Surrogate-model predictions

crystal; symmetry; case; theory; result
monoclinic HfO2; -; complex of the Te-on-O substitution and one Mo atom in place of a host Hf atom at nearest-neighbour separation; surrogate HSE06; binding energy for Mo_Hf(-1) + Te_O(-1) → Mo_Hf–Te_O(-2) 1.37 eV
wurtzite GaN; P63mc; extra O atom between lattice sites and the F interstitial side by side; surrogate HSE06; energy gain upon F_i(-1) + O_i(0) → F_i–O_i(-1) 0.9 eV
β-SiC; -; 1NN complex of a single N atom replacing Si with K at a site normally held by Si; estimated HSE06; defect-pair binding energy for K_Si(-3) + N_Si(+1) → K_Si–N_Si(-2) 2.38 eV
α-Al2O3; -; As-on-O substitution paired with one Ta atom in place of a host Al atom at nearest-neighbour distance; ML-predicted HSE06; reaction energy gain for As_O(+3) + Ta_Al(+2) → As_O–Ta_Al(+5) -1.49 eV
β-Ga2O3; -; Zr on Ga's site next to interstitial F; ML-HSE06; energy lowering upon pairing, Zr_Ga(+1) + F_i(-1) → Zr_Ga–F_i(0) 1.01 eV
α-quartz SiO2; P3221; Al_Si-H_i complex; surrogate HSE06; fixed-charge binding energy (q = 0) 1.68 eV
HfZrO4; Pc; substitutional Ca on the Hf site directly beside interstitial F, an ordered alloy; ML-HSE06; pair binding energy at total charge -1 1.62 eV